Estimates only: a machine-learned model predicted what each named method would give, and no value below is a calculation or measurement. Some random noise has been added.

ML-HSE06 pair binding energy for a defect pair in HfSiO4 with a single Mg atom replacing Hf next to the Ni-on-Hf substitution (remark: all defects neutral): about 0.7 eV.
The table lists the ML-HSE06 pairwise binding energy for Te substituting for As paired with an extra H atom between lattice sites at nearest-neighbour distance in GaAs (remark: all defects neutral) as 0.5 eV.
If ML-r2SCAN+rVV10 is used for the Mo(110)/matlockite-type LaOCl(001) interface after the addition of 9.5e14 atoms/cm² of B (remark: this method failed a lab check: a work of adhesion's change between two substrates), the resulting relaxed separation energy per unit area is 0.5 J/m2.
The work of separation obtained with ML-r2SCAN+rVV10 for the Mo(110)/B-ended aluminium diboride-type TiB2(0001) interface with Cl impurities at 1.1e15 cm⁻² (remark: this method has passed no lab check, and failed one on pairs that react) is about 1.0 J/m².
Using ML-r2SCAN, we find that the segregation energy per dopant atom for the Mo_i defect located at the Ge(110)/ErAs boundary (remark: an idealized interface) is -2.4 eV.
